NaSrAs [P4/nmm], arsenic interstitial by ML-HSE06 (remark: further charges may be stable) => trap level E_t − E_v (+/0) 0.62 eV
Cu2MnGeO4 [C222], (021) surface by ML-r²SCAN+U+rVV10 => ionization potential (IP) 5.23 eV